Surrogate-model predictions

ML-r2SCAN run on a-LaSiOx (La:Si = 84:16) (remark: a learned potential made the glass) finished: predicted gap with tail states = 3.99 eV
ML-r2SCAN run on tetragonal Sc₈C₅F₃ (P-4m2) finished: plasma frequency = 2.75 eV
ML-r2SCAN run on BiVO4 (I41/amd), neutral O vacancy, O-rich finished: formation energy = 4.65 eV
ML-r2SCAN run on tetragonal Ta₅Ti₄Ru₄Rh₄ (P4/mmm), (102) slab finished: surface energy = 2.44 J/m2
ML-BEEF-vdW, on RPBE's structures run on hexagonal VIrB (P-6m2), (10-11) slab finished: adsorption energy of CO by BEEF-vdW = -1.82 eV
ML-r2SCAN+rVV10 run on monoclinic Pb₄Sb₂Te₇ (Cc) finished: hole mass = 0.275 m_e
ML-r2SCAN run on Cd2GeP4 (Pnma), at 300 K finished: isotopically pure lattice thermal conductivity = 4.9 W/(m K)
ML-HSE06 run on monoclinic TcO₃Br (P2₁/c) finished: electronic permittivity = 3.80